Predictions of a model fitted to DFT for materials that may not exist:

rhombohedral Ag3VSeS3 (R3m) | ML-r2SCAN+rVV10 | mean electron mass: 6 electron masses
orthorhombic SrCu2Ga5 (Immm) | ML-r²SCAN | bulk modulus: 73 GPa
rhombohedral Sr7Pb4O15 (R32) | ML-r²SCAN | bulk modulus: 92 GPa
orthorhombic Ce3O (Cmc2_1), (190) slab | ML-PBEsol | surface energy: 1.0 J/m²